Estimates from a network trained on simulations for possibly hypothetical materials (not simulated directly):

Calculations on NbRuIrPt (Pmmm) with ML-r²SCAN yield a reflectance (650 nm) of 63.4 %.

With ML-r²SCAN, we obtain for BaCaGe3Pt3 (Fdd2) a reflectance (650 nm) of 51.1 %.

With ML-r2SCAN+rVV10, we obtain for Ti4Sb2PSe (P2/m) a reflectance (650 nm) of 47.2 %.

With ML-r²SCAN, we obtain for CaRuGa3 (I4mm) a reflectance (650 nm) of 66.4 %.

Calculations on Sc6Mg2CN (Fm-3m) with ML-r²SCAN yield a reflectance (650 nm) of 45.9 %.

Calculations on ZrRhSn2 (Pmn21) with ML-r²SCAN yield a reflectance (650 nm) of 51.9 %.

Calculations on CrSn2Fe5 (I4/mmm) with ML-r²SCAN yield a reflectance (650 nm) of 59.3 %.

With ML-r2SCAN+U, we obtain for CoCu3Mn4O12 (Im-3) a reflectance (650 nm) of 26.9 %.

With ML-r²SCAN, we obtain for La2NiAl2 (C2/m) a reflectance (650 nm) of 56.8 %.

With ML-r²SCAN, we obtain for Mg4AgSi3 (R-3m) a reflectance (650 nm) of 49.5 %.

Calculations on Mn2Au9In (P4/mmm) with ML-r²SCAN yield a reflectance (650 nm) of 70.1 %.

Calculations on RhMg8Sn2 (Immm) with ML-r²SCAN yield a reflectance (650 nm) of 63.2 %.

With ML-r²SCAN, we obtain for Sc12Co6In (Pmm2) a reflectance (650 nm) of 54.2 %.

Calculations on Pd12Al3Sb (P4/mmm) with ML-r²SCAN yield a reflectance (650 nm) of 63.9 %.

Calculations on Sr2Sb7Zn (P-4m2) with ML-r²SCAN yield a reflectance (650 nm) of 55.6 %.

With ML-r²SCAN, we obtain for Ga2PtAu2 (Cmmm) a reflectance (650 nm) of 65.2 %.

With ML-r²SCAN, we obtain for Sc4Ru3Pd (R-3m) a reflectance (650 nm) of 49.1 %.

With ML-r²SCAN, we obtain for Au4Fe3Ir (I4/mmm) a reflectance (650 nm) of 64.2 %.

Calculations on La2Al7 (P-3m1) with ML-r²SCAN yield a reflectance (650 nm) of 65.2 %.

With ML-r²SCAN, we obtain for Ca3Rh2 (P63/m) a reflectance (650 nm) of 47.8 %.

With ML-r²SCAN, we obtain for Sc4RhGa3 (R3) a reflectance (650 nm) of 53.8 %.

Calculations on MnRh2Ni (Cmmm) with ML-r²SCAN yield a reflectance (650 nm) of 70.9 %.

Calculations on Ag2ZnGe (P4/mmm) with ML-r²SCAN yield a reflectance (650 nm) of 77.3 %.

With ML-r²SCAN, we obtain for Hf6CaS4 (Cmcm) a reflectance (650 nm) of 53.8 %.